Approximate values from a learned model for known or invented materials (not simulated directly):

Ir3Zn3Zr8Mg6 [Amm2] | ML-DFT-HSE06 | estimated energy gap: 0.00 eV
GaCoDy3S7 [P6_3] | ML-DFT-HSE06 (remark: 4f levels left out) | estimated energy gap: 2.19 eV
NbTl2Br5Cl [I4mm] | ML-DFT-HSE06 | estimated energy gap: 1.47 eV
GaCoSe3 [Pnma] | ML-HSE06+D3 | estimated energy gap: 1.63 eV
HfSrSi2O7 [C2] | ML-DFT-HSE06 | estimated energy gap: 6.78 eV
Bi3LuO6 [R-3] | ML-GW (G0W0 from HSE06) | estimated energy gap: 4.02 eV
In3AgF6 [Fm-3m] | ML-DFT-HSE06 | estimated energy gap: 2.86 eV
AuAc2O2 [I4/mmm] | ML-DFT-HSE06 | estimated energy gap: 0.00 eV